ML-HSE06 + spin-orbit coupling predicts that MgSe/AlAs0.1875P0.25Sb0.5625 on MgSe0.375Te0.625(001) (remark: this method failed a lab check) has a valence-band offset (MgSe minus AlAs0.1875P0.25Sb0.5625) of -1.84 eV.
ML-DFT-r2SCAN gives NbCrN on Si (111) an interface energy of 0.42 J/m^2.
ML-DFT-r2SCAN gives amorphous Fe–Zr–Co–P alloy (43 at.% Fe, 34 at.% Zr, 3 at.% Co and 20 at.% P) (remark: a learned potential made the glass) a dens. of 6.74 g/cm³.
ML-DFT-r2SCAN predicts that Bi at infinite dilution in rhenium (P6_3/mmc) has a solution energy relative to the elemental solute of 3.45 eV.
ML-DFT-r2SCAN gives the (0 0 1) CaHfScZn2 surface (P4/mmm) a WF of 2.71 eV.
ML-r2SCAN with HSE06's shift gives a-Cu–Sb–S (25 at.% Cu, 7 at.% Sb and 68 at.% S) (remark: a learned potential made the glass; this method failed a lab check) an estimated Tauc optical gap of 1.48 eV.
ML-r2SCAN+rVV10 gives Ga4Te3 (Pnnm) a mh of 0.231 m_e.
ML-r2SCAN+rVV10 gives the (1 0 0) Sc4HgS2 surface (Cmcm) a WF of 3.24 eV.
ML-r2SCAN+rVV10 predicts that the (0 1 0) Ag2SnTeS2 surface (P2_1/c) (from the bulk band edges) has an E_vac − E_VBM of 5.52 eV.
ML-DFT-r2SCAN gives amorphous Fe–Mo–P alloy (82 at.% Fe, 5 at.% Mo and 13 at.% P) (remark: a learned potential made the glass; the modulus is about 15% above a fully relaxed glass's) a Young's modulus E of 147 GPa.
ML-r2SCAN+rVV10 with HSE06 band edges gives the Na (110)–CaTiO3 (100) interface an n-type Schottky barrier height of -0.09 eV.
an ML model of a dielectric-dependent hybrid + spin-orbit coupling predicts that the interface of SrSnO3 with K0.5Na0.5Ta0.25Nb0.75O3 on a (001) SrTiO3 substrate (remark: this method failed a lab check) has a conduction-band offset (K0.5Na0.5Ta0.25Nb0.75O3 minus SrSnO3) of -0.92 eV.
ML-DFT-r2SCAN predicts that Ta5Au3 (P4/mmm) has a G-modulus of 60 GPa.
ML-r2SCAN with HSE06 band edges predicts that V3Ge on AlGaSb2(001) (remark: this method failed a lab check) has an n-type Schottky barrier height of 0.59 eV.
ML-DFT-HSE06 predicts that the (1 0 1) SrCaSn surface (Pnma) (from the bulk band edges) has an E_vac − E_VBM of 3.13 eV.
ML-DFT-r2SCAN predicts that crystalline TaInN2 on amorphous HfO2 (remark: a learned potential made the glass; this method failed a lab check) has a gate electrode EWF of 4.19 eV.